These calculated values have been blurred a little, so none is exact.

The predicted valence-band offset (MoSe₂ minus InAs) for MoSe₂(0001) on an InAs(111)A substrate, using approximate r2SCAN+rVV10 with HSE06 band edges, is -0.03 eV.
Entry for Al₄CO₄(110) on an AlN(101̄0) substrate: approximate r2SCAN+rVV10 with HSE06 band edges valence-band offset (Al₄CO₄ minus AlN) = 0.14 eV.
Note on PbSe(110) on a cubic C(110) substrate: valence-band offset (PbSe minus C) with approximate r2SCAN+rVV10 with HSE06 band edges is about 1.45 eV.
If you need the valence-band offset (BaTiO₃ minus WSe₂) for orthorhombic BaTiO₃(100) on a WSe₂(0001) substrate, approximate r2SCAN+rVV10 with HSE06 band edges gives about 0.20 eV.
